Estimates for ideal, clean interfaces

{"compound": "TiAlN2(001) [P4/mmm] [rock salt (100)]/TiPtSn(100) [F-43m] interface", "method": "surrogate r²SCAN+rVV10", "remark": "this method failed a lab check: work of separation", "interface separation energy [J m-2]": 1.91}
{"compound": "InTe(110) [Fm-3m]/V(110) [Im-3m] interface", "method": "surrogate r²SCAN+rVV10", "interface separation energy [J m-2]": 2.35}